Machine-learning estimates, not calculations

crystal & method & remark & ideal work of separation (W_sep) [J/m²] \\
\hline
Cmcm CaTi2O4(010) on Fm-3m Pb(111) & surrogate r2SCAN+rVV10 & - & 1.25 \\
SrNbO3 (010)/Sr2Ge (001) stack & surrogate r2SCAN+rVV10 & this method failed a lab check: work of separation & 1.49 \\
hexagonal NbN (10-11)/Ta (110) stack & surrogate r2SCAN+rVV10 & - & 4.62 \\
TaAs2 (20-1)/RuIn3 (001) stack & surrogate r2SCAN+rVV10 & this method failed a lab check: work of separation & 1.47 \\